Machine-learning estimates, not calculations

With ML-r2SCAN+rVV10, we obtain for Fm-3m VN(100) on Fm-3m Al(111) a work per unit area to separate the interface into two free surfaces of 1.2 J/m^2.

With ML-r2SCAN+rVV10, we obtain for antimony(0001) (R3̄m)/TmTl(111) (Pm3̄m) a work per unit area to separate the interface into two free surfaces of 1.6 J/m^2.